Surrogate-model predictions

compound & space group & system & method & remark & result \\
\hline
sphalerite ZnTe & - & nearest-neighbour pair of the Si-on-Zn substitution and Be on the Zn sublattice & ML-HSE06 & - & binding energy in the neutral charge state 0.22 eV \\
β-Ga2O3 & - & H_i interstitial beside Ba substituting for Ga & ML-HSE06 & - & fixed-charge binding energy (q = +2) 0.32 eV \\
monoclinic ZrO2 & P21/c & substitutional silicon on the oxygen sublattice next to an Y_Zr substitution & ML-HSE06 & shallow levels aren't counted & distance of the -1/-2 level below the conduction band 1.65 eV \\
diamond cubic Si & Fd-3m & Au_Si-Pd_Si pair & ML-HSE06 & - & energy released by the reaction Au_Si(-1) + Pd_Si(0) → Au_Si–Pd_Si(-1) 1.59 eV \\
zinc-blende GaAs & - & C_Ga-Nb_Ga pair & estimated HSE06 & shallow levels aren't counted & +2/+1 thermodynamic level (from VBM) 0.42 eV \\
diamond & - & interstitially diffusing Sb in charge state -1 & ML-estimated HSE06 & - & migration barrier 5.51 eV \\
wurtzite ZnO & - & Sn on Zn's site next to interstitial Mn & ML-predicted HSE06 & - & binding energy at E_F = the valence band's top -2.45 eV \\
low quartz (SiO2) & - & single S atom replacing O and Sr substituting for Si side by side & ML-HSE06 & - & binding energy of the neutral pair 3.63 eV \\
SiC & P63mc & Ni interstitial with charge +2, 4H & estimated HSE06 & - & rate-limiting migration barrier 2.27 eV \\
BeO & P63mc & Ga migration by the interstitial mechanism, wurtzite, charge +1 & ML-predicted r2SCAN & - & migration barrier 0.87 eV \\
theta-Al2O3 & - & Cd at an Al site next to a Ti atom occupying an Al site & estimated HSE06 & - & binding energy of the -2 complex -0.37 eV \\
monoclinic HfO2 & P21/c & nearest-neighbor pair of Si in place of one Hf atom and C at a Hf site & ML-predicted HSE06 & shallow levels aren't counted & thermodynamic +4/+3 level above the valence band 0.06 eV \\
c-BN & - & interstitial F beside Si at a B site & ML-estimated HSE06 & shallow levels aren't counted & CBM-referenced depth of ε(+1/0) 5.34 eV \\
Y2O3 & Ia-3 & P hopping via vacancies, bixbyite, on O's site, paired with a vacancy of O, charge -1 & ML-predicted HSE06 & - & kinetic barrier to long-range diffusion 3.05 eV \\
Hf0.5Zr0.5O2 in hafnia's polar orthorhombic form, with Hf and Zr in alternate (001) planes & - & complex of Al substituting for Zr and Sc replacing a Zr atom & surrogate HSE06 & shallow levels aren't counted & transition level for +1/0 relative to the VBM 0.55 eV \\
hexagonal La2O3 & P-3m1 & interstitial F next to interstitial Ni & ML-HSE06 & - & binding energy of the -1 complex 0.35 eV \\
wurtzite GaN & P63mc & As on Ga's site next to C on Ga's site & ML-HSE06 & shallow levels aren't counted & energy of the +3/+1 transition above the valence band top 1.79 eV \\
B1 MgO & - & Fe_Mg-Cl_i complex & ML-predicted HSE06 & - & binding energy of the pair in charge state -1 0.8 eV \\
GaSb & - & Mn(i), q = +3, zinc-blende & ML-predicted r2SCAN & - & migration enthalpy 0.8 eV \\
orthorhombic Si2N2O & - & Ca on the Si sublattice and an interstitial Si atom on neighbouring sites & ML-estimated HSE06 & - & binding energy (attraction positive) for Ca_Si(-2) + Si_i(+1) → Ca_Si–Si_i(-1) 2.55 eV \\
tetragonal SrTiO3 & - & N on the O sublattice in the first coordination shell of an empty O lattice site & ML-estimated HSE06 & shallow levels aren't counted & +4/+1 level relative to the VBM 1.56 eV \\
zinc-blende BAs & - & Sc_B-Si_As complex & ML-HSE06 & shallow levels aren't counted & energy of the 0/-1 transition above the valence band top 0.29 eV \\
CaF2 & Fm-3m & 1NN complex of a vacant F site with one Cr atom in an interstitial position & ML-estimated HSE06 & - & neutral binding energy 1.13 eV \\
anatase TiO2 & - & Al on Ti's site next to Si on Ti's site & surrogate HSE06 & shallow levels aren't counted & thermodynamic +1/0 level above the valence band 0.85 eV \\
TiSi2 & Fddd & W(Si) diffusing via V(Si), C54 & surrogate r2SCAN & - & migration enthalpy 1.71 eV \\
zinc-blende ZnS & - & Ti_int carrying total charge +4 & ML-HSE06 & - & energy barrier for diffusion (excluding formation) 2.04 eV \\
zinc-blende ZnSe & F-43m & extra H atom between lattice sites directly beside a single Fe atom replacing Zn & estimated HSE06 & - & binding energy (positive if they attract) (Fe_Zn(0) + H_i(+1) → Fe_Zn–H_i(+1)) 0.39 eV \\
2H-AlN & - & Se replacing a N atom next to a Ti_Al substitution & ML-HSE06 & - & binding energy (Fermi level at the conduction band's bottom) 1.13 eV \\
rutile GeO2 & - & one Si atom in place of a host Ge atom next to a single Zr atom replacing Ge & ML-HSE06 & - & defect-pair binding energy for Si_Ge(0) + Zr_Ge(0) → Si_Ge–Zr_Ge(0) 0.08 eV \\
zinc-blende GaP & - & Mg on Ga's site next to W on Ga's site & estimated HSE06 & - & binding energy for E_F pinned at mid-gap 0.43 eV \\
cubic In2O3 & - & one Sb atom in place of a host In atom and the Zr_In substitutional defect on neighbouring sites & surrogate HSE06 & - & binding energy for E_F pinned at the host's own trapped hole's level -0.62 eV \\
2H-WSe2 & P63/mmc & O at a site normally held by Se and one Li atom in place of a host W atom on neighbouring sites & ML-HSE06 & - & binding energy for E_F pinned at the valence band's top 0.79 eV \\